Task: estimate the ML-r2SCAN result for Sc₂PtRhAl₄ in Amm2, #38.
Answer: interband ε2 (1.5 eV) 23.3